Estimates, from a fitted model

Columns: ML-estimated band gap E_g [electron volts]; ML-estimated total thermal conductivity [W/(m K)]; ML-estimated modulus of compression [gigapascals]; ML-estimated melting temperature T_m [K]; ML-estimated average volume per atom [Å^3]
Ce₀.₉Sm₀.₁ErS₃ = 1.4 1.09 82 1900 23.1
MgCu₄Si₂Se₆ = 2.1 0.99 72 1200 20.8
Mn(NCO)₂ = 4.6 3.68 47.5 850 13.02
Si₃Sb₂O₉ (P6₃/m, hexagonal) = 5.0 3.25 45.1 1200 13.92
Pb₀.₀₅Eu₀.₉₅LaCuSe₃ = 1.7 1.09 51 1500 25.2
Ni₀.₉₄Zn₀.₀₆O (Fm-3m, cubic) = 3.9 15.7 193 2100 9.17
Eu₂MnSe₃ (Pnma, orthorhombic) = 2.0 1.40 46.9 1600 27.4
TiGeSe₄ = 0.8 1.24 33.9 1100 22.9
Si₂P₂O = 2.5 11.2 45.9 1500 18.23
GaHg9Se6Br6Cl3 = 2.3 0.333 22.3 690 28.7
RbAsS2 = 2.4 1.19 14.4 700 29.3
Fe₀.₇₃Co₀.₂₇Se = 0.8 2.83 38.7 1200 19.12
K₂Pd₃S₄ = 1.6 2.24 25.8 1100 22.9
BaSe₀.₈₅S₀.₁₅ = 3.3 2.98 42.0 2000 35.2
Rb₁.₅K₀.₅PbCl₆ = 2.9 0.64 11.9 650 30.1
K₂.₉₄Rb₀.₀₆MoO₄F = 4.7 1.28 28.9 1100 18.37
Hg₀.₃Cd₀.₇Te = 0.73 1.17 40.1 1200 33.5
Rb₂NbAgO₃.₉₈S₀.₀₂ = 3.4 0.90 36.2 1100 20.3
Cd₀.₇Ni₀.₃O = 2.2 5.4 152 1600 11.64
Lu₂Se₄Sr (Pnma, orthorhombic) = 2.3 1.71 60 1900 26.5
Ba₃Ho₂(ZrS₄)₄ = 1.8 0.83 61 1700 23.8
Li₂S₀.₉₂O₀.₀₈ = 4.4 7.9 42.6 1500 14.79
Cs₂SeI₂Br₄ = 1.8 0.421 13.2 740 37.4
HfGe₀.₅Si₀.₅O₄ = 6.7 6.9 249 2000 10.65
GaSb₀.₁As₀.₉ = 1.1 13.8 72 1300 23.2
KEuSiTe₄ = 1.2 0.77 19.0 990 34.9
Ni₃Ag₂Se₄O₁₂ (P-1, triclinic) = 3.3 1.52 62 990 13.00
Al0.2Ga0.8As0.69P0.31 = 2.0 8.9 78 1400 21.9
TlBi₀.₁₉Sb₀.₈₁Te₂ = 0.19 0.78 34.7 850 32.9
Ca₃CsO₄ = 5.1 3.67 83 2100 16.65
K₀.₇₅Li₀.₂₅F = 10.7 3.35 35.7 1000 16.37
K₂CdSi₂S₆ = 3.3 1.03 23.8 1000 25.0